Estimates, from a fitted model

Columns: ML-estimated electrical resistivity [microhm-centimetres]; ML-estimated Debye temperature [K]
TmCo₂B₂Ir: 37.6 469
Ge3W2: 78 431
ErHf₆S₈: 103 300
Mo₀.₉₆Ta₀.₀₄: 6.3 448
GaMn0.24Co2Fe0.76: 27.7 404
TiCoTe: 148 324
TmCl₂Co₃: 70 257
BaCoNiAs₂: 63 262